Surrogate-model predictions

Task: estimate the ML-estimated HSE06 result for Be on the Al sublattice and an extra Li atom between lattice sites side by side in theta-Al2O3 (remark: shallow levels aren't counted).
Answer: transition level below conduction band (+1/0) 6.22 eV